Estimates for ideal, clean interfaces

With ML-estimated r2SCAN+rVV10, we obtain for the Tm<sub>2</sub>O<sub>3</sub>(110)/WSe<sub>2</sub>(0001) interface an interface separation energy of 0.43 J/m².
Calculations on the AlSb(110)/ScNiBi(110) interface with ML-estimated r2SCAN+rVV10 yield an interface separation energy of 1.93 J/m².
With ML-estimated r2SCAN+rVV10, we obtain for the PdAs<sub>2</sub>(100)/SnO(001) interface (remark: this method failed a lab check: work of separation) an interface separation energy of 0.65 J/m².
With ML-estimated r2SCAN+rVV10, we obtain for the LaCuOSe(102)/TiPtGe(110) interface an interface separation energy of 1.78 J/m².
Calculations on Pnma GdScO3(100) on R-3 CaSnO3(10-14) with ML-estimated r2SCAN+rVV10 yield an interface separation energy of 2.47 J/m².
With ML-estimated r2SCAN+rVV10, we obtain for the Zr<sub>3</sub>AlN(001)/PtTe(0001) interface an interface separation energy of 1.89 J/m².
With ML-estimated r2SCAN+rVV10, we obtain for the BaAg<sub>2</sub>(011)/TiC(100) interface an interface separation energy of 1.3 J/m².
With ML-estimated r2SCAN+rVV10, we obtain for the HfC(100)/ScAuSn(100) interface (remark: this method failed a lab check: work of separation) an interface separation energy of 1.42 J/m².
Calculations on Fm-3m SrF2(111) on P-3m1 Nd2O2Se(0001) with ML-estimated r2SCAN+rVV10 yield an interface separation energy of 1.43 J/m².
Calculations on the Ir<sub>3</sub>Si(101)/Pd<sub>3</sub>S(001) interface with ML-estimated r2SCAN+rVV10 yield an interface separation energy of 2.89 J/m².
With ML-estimated r2SCAN+rVV10, we obtain for the RhTe(10-11)/LuTaO<sub>4</sub>(010) interface (remark: this method failed a lab check: work of separation) an interface separation energy of 0.67 J/m².
Calculations on Pm-3m CsPbCl3(110) on F-43m InSb(110) with ML-estimated r2SCAN+rVV10 yield an interface separation energy of 0.32 J/m².